Machine-learning estimates, not calculations

bct In(110) on a cubic SrPd2(110) substrate
functional: ML-r2SCAN+rVV10
separation work: 2.32 J/m²

cubic MgAg(111) on a hexagonal NbN(10-10) substrate
functional: ML-r2SCAN+rVV10
separation work: 1.75 J/m²

P63/mmc Ti2AlC(0001) on R-3m MoB2(10-14)
functional: ML-r2SCAN+rVV10
separation work: 4.89 J/m²

La(001) on LiF(001) (rock salt structure)
functional: ML-r2SCAN+rVV10
remark: this method failed a lab check: a work of adhesion's change between two substrates
ideal work of separation (W_sep): 0.28 J/m²

P43212 Cu2S(100) on F-43m LiZnN(110)
functional: ML-r2SCAN+rVV10
separation work: 0.78 J/m²

CuZn(110)/YF3(010) (β-YF3 structure)
functional: ML-r2SCAN+rVV10
remark: this method failed a lab check: a work of adhesion's change between two substrates
ideal work of separation (W_sep): 0.32 J/m²

orthorhombic Pd7Se4(110) on a rhombohedral MoS2(0001) substrate
functional: ML-r2SCAN+rVV10
remark: this method failed a lab check: work of separation
separation work: 0.71 J/m²

orthorhombic SiS2(010) on a kesterite-type Cu2ZnSnS4(100) substrate
functional: ML-r2SCAN+rVV10
separation work: 0.17 J/m²

orthorhombic K2Se3(100) on an orthorhombic NaAlF4(010) substrate
functional: ML-r2SCAN+rVV10
separation work: 0.18 J/m²

trigonal SiO2(01-11) on a tetragonal PtS(001) substrate
functional: ML-r2SCAN+rVV10
separation work: 1.07 J/m²

P-3m1 MgCl2(0001) on Cmcm CaSO4(001)
functional: ML-r2SCAN+rVV10
separation work: 0.22 J/m²

P63/mmc BaAgSb(10-10) on R-3c LaAlO3(10-11)
functional: ML-r2SCAN+rVV10
separation work: 0.74 J/m²

hexagonal MoSe2(0001) on a hexagonal Na3P(10-10) substrate
functional: ML-r2SCAN+rVV10
separation work: 0.37 J/m²

cubic PrH2(110) on a cubic SnTe(110) substrate
functional: ML-r2SCAN+rVV10
remark: this method failed a lab check: work of separation
separation work: 1.08 J/m²

Pm-3m ScPt3(111) on R3m NiS(02-21)
functional: ML-r2SCAN+rVV10
separation work: 2.31 J/m²

hexagonal Zr5Si3(10-10) on a tetragonal Mo5Si3(110) substrate
functional: ML-r2SCAN+rVV10
separation work: 3.98 J/m²

Fm-3m Cu(100) on P63/mmc Os(10-10)
functional: ML-r2SCAN+rVV10
separation work: 4.16 J/m²

cubic ThN(100) on an orthorhombic Ti9Se2(100) substrate
functional: ML-r2SCAN+rVV10
separation work: 2.56 J/m²

Pm-3m CoAl(100) on Pm-3m YPt3(100)
functional: ML-r2SCAN+rVV10
separation work: 5.88 J/m²

CrB-type TaB(010) on a cubic Sr3SnO(100) substrate
functional: ML-r2SCAN+rVV10
separation work: 2.2 J/m²

Cmc21 K2Se3(110) on R-3m SnSb2Te4(0001)
functional: ML-r2SCAN+rVV10
separation work: 0.24 J/m²

full-Heusler Co2MnSn(111) on a tetragonal CrO2(100) substrate
functional: ML-r2SCAN+rVV10
separation work: 2.8 J/m²

cubic HfRu(110) on an orthorhombic ScSi(001) substrate
functional: ML-r2SCAN+rVV10
separation work: 2.83 J/m²

F-43m AlSb(110) on Pmna PdP2O6(010)
functional: ML-r2SCAN+rVV10
separation work: 0.76 J/m²